Machine-learning estimates for known or invented materials

monoclinic Zr₄Co₂In₄Ga intermetallic (P2/m, #10)
functional: ML-r2SCAN
ρλ along the worst axis: 66 ×10⁻¹⁶ Ω m²